Machine-learning estimates, not calculations

[surrogate HSE06] sapphire (Al2O3), C-Li pair (CO–LiAl): association energy for (C_O–Li_Al)²⁺ from C_O⁴⁺ + Li_Al²⁻ (energy cost of separating the pair) = 4.55 eV
[ML-HSE06] monoclinic HfO2, Be-Mg pair (BeHf–MgHf): association energy for neutral defects (energy cost of separating the pair) = 1.46 eV
[ML-HSE06] zircon-type HfSiO4, Sc-Sn pair (ScHf–SnHf): association energy for (Sc_Hf–Sn_Hf)⁻ from Sc_Hf⁻ + Sn_Hf⁰ (energy cost of separating the pair) = -0.03 eV
[surrogate HSE06] hexagonal GaN, Be-N pair (Be_i–N_i): association energy for neutral defects (energy cost of separating the pair) = 3.25 eV
[estimated HSE06] zinc blende GaP, Na-Be pair (Na_Ga–Be_i): association energy for neutral defects (energy cost of separating the pair) = 4.11 eV
[surrogate HSE06] monoclinic InGaZnO4 (P2/m), Ba-Li pair (Ba_In–Li_i), an ordered alloy: association energy for neutral defects (energy cost of separating the pair) = 2.75 eV
[estimated HSE06] 2H-MoS2 (P6_3/mmc), La-Y pair (LaMo–YMo): association energy for Fermi energy at the conduction band edge (energy cost of separating the pair) = -0.58 eV
[ML-HSE06] beta-Si3N4 (P6_3/m), Mg on the Si site complexed with interstitial vanadium: association energy for (Mg_Si–vanadium_i)²⁻ from Mg_Si²⁻ + vanadium_i⁰ (energy cost of separating the pair) = 0.47 eV
[estimated HSE06] monoclinic ZrO2, Ni-Se pair (NiZr–SeO): association energy for (Ni_Zr–Se_O)²⁺ from Ni_Zr⁰ + Se_O²⁺ (energy cost of separating the pair) = 2.42 eV
[surrogate HSE06] monoclinic ordered Hf0.5Zr0.5O2 (Pc), La-P pair (LaHf–PZr), an ordered alloy: association energy for Fermi level at the host's own trapped hole's level (energy cost of separating the pair) = 0.57 eV
[estimated HSE06] bixbyite In2O3, Ca-Te pair (CaIn–TeO): association energy for Fermi energy at mid-gap (energy cost of separating the pair) = 1.43 eV
[ML-estimated HSE06] cubic Cu2O (Pn-3m), Fe-Ga pair (FeCu–GaCu): association energy for neutral defects (energy cost of separating the pair) = 0.12 eV
[ML-HSE06] 2H-AlN, vacancy-Li pair (Va_N–Li_i): association energy for (Va_N–Li_i)⁻ from Va_N²⁻ + Li_i⁺ (energy cost of separating the pair) = 2.83 eV
[estimated HSE06] alpha-Ge, Bi-N pair (BiGe–NGe): association energy for (Bi_Ge–N_Ge)⁰ from Bi_Ge⁺ + N_Ge⁻ (energy cost of separating the pair) = 1.32 eV
[surrogate HSE06] 4H-SiC (P63mc), As on C's site next to S on C's site: association energy for Fermi energy at the conduction band edge (energy cost of separating the pair) = -0.01 eV
[ML-HSE06] cubic Sc2O3, C-N pair (CO–NO): association energy for (C_O–N_O)²⁺ from C_O³⁺ + N_O⁻ (energy cost of separating the pair) = 3.01 eV